Machine-learning estimates, not calculations

Crystal & Symmetry & System & Method & Remark & Result \\
\hline
HfO2 & Pca21 & Ta on the Hf sublattice in the first coordination shell of one Mn atom in an interstitial position & ML-estimated HSE06 & shallow levels aren't counted & ε(+4/+3) − E_V 2.06 eV \\
HfZrO4 & Pc & extra, interstitial Na atom beside an Al atom occupying a Zr site, an ordered alloy & surrogate HSE06 & shallow levels aren't counted & +1/0 ionization level above the VBM 0.74 eV \\
wurtzite GaN & P63mc & Ca_Ga substitutional defect with a single Ga atom replacing N as its nearest neighbour & ML-HSE06 & shallow levels aren't counted & thermodynamic -1/-2 level above the valence band 3.06 eV \\
alpha-Al2O3 & - & 1NN complex of one Ga atom in place of a host Al atom with a single N interstitial & surrogate HSE06 & shallow levels aren't counted & transition level above valence band (-1/-3) 7.72 eV \\